Estimated by a model fitted to DFT

{"formula": "AuSn4(110) (Ccce) covered by tantalum carbide (100) (Fm-3m)", "xc": "ML-r2SCAN+rVV10", "work of separation (WoS) [J m⁻²]": 1.1}
{"formula": "NdZn(110) (Pm-3m) covered by tungsten diboride (0001) (P63/mmc)", "xc": "ML-r2SCAN+rVV10", "work of separation (WoS) [J m⁻²]": 3.4}
{"formula": "nickel monoaluminide (110) (Pm-3m) covered by dimolybdenum carbide (010) (Pbcn)", "xc": "ML-r2SCAN+rVV10", "work of separation (WoS) [J m⁻²]": 3.8}
{"formula": "I-42m Cu2CdGeSe4(001) on Pm-3m K3OI(100)", "xc": "ML-r2SCAN+rVV10", "work of separation (WoS) [J m⁻²]": 0.7}
{"formula": "calcium hydride bromide (001) (P4/nmm) covered by InGa3N4(010) (Cm) [wurtzite (11-20)]", "xc": "ML-r2SCAN+rVV10", "work of separation (WoS) [J m⁻²]": 0.5}
{"formula": "yttrium antimonide (100) (Fm-3m) covered by iron rhodium (110) (Pm-3m)", "xc": "ML-r2SCAN+rVV10", "work of separation (WoS) [J m⁻²]": 2.2}
{"formula": "strontium oxide (100) (Fm-3m) covered by zinc aluminate (100) (Fd-3m)", "xc": "ML-r2SCAN+rVV10", "work of separation (WoS) [J m⁻²]": 1.3}
{"formula": "LaMg2(111) (Fd-3m) covered by hafnium ditelluride (0001) (P-3m1)", "xc": "ML-r2SCAN+rVV10", "work of separation (WoS) [J m⁻²]": 1.2}
{"formula": "lithium(110)/sodium tantalate (001) interface", "xc": "ML-r2SCAN+rVV10", "remark": "this method failed a lab check: a work of adhesion's change between two substrates", "interfacial cleavage energy [J m⁻²]": 1.4}
{"formula": "YGa2(0001) (P6/mmm) covered by titanium digermanide (010) (Fddd)", "xc": "ML-r2SCAN+rVV10", "work of separation (WoS) [J m⁻²]": 2.6}
{"formula": "indium oxyfluoride (011) (Fddd) covered by niobium monoboride (010) (Cmcm)", "xc": "ML-r2SCAN+rVV10", "remark": "this method failed a lab check: work of separation", "work of separation (WoS) [J m⁻²]": 2.9}
{"formula": "KDyS2(10-14) (R-3m) covered by indium phosphide (110) (F-43m)", "xc": "ML-r2SCAN+rVV10", "work of separation (WoS) [J m⁻²]": 0.6}
{"formula": "BaZrN2(001) (P4/nmm) covered by erbium arsenide (100) (Fm-3m)", "xc": "ML-r2SCAN+rVV10", "remark": "this method failed a lab check: work of separation", "work of separation (WoS) [J m⁻²]": 1.2}
{"formula": "gadolinium niobate (010) (C2/c) covered by copper(110) (Fm-3m)", "xc": "ML-r2SCAN+rVV10", "remark": "this method failed a lab check: work of separation", "work of separation (WoS) [J m⁻²]": 1.1}
{"formula": "rhodium(III) sulfide (100) (Pbcn) covered by vanadium nitride (100) (Fm-3m)", "xc": "ML-r2SCAN+rVV10", "remark": "this method failed a lab check: work of separation", "work of separation (WoS) [J m⁻²]": 1}
{"formula": "calcium sulfide (100) (Fm-3m) covered by Ta3B2(100) (P4/mbm)", "xc": "ML-r2SCAN+rVV10", "remark": "this method failed a lab check: work of separation", "work of separation (WoS) [J m⁻²]": 1.2}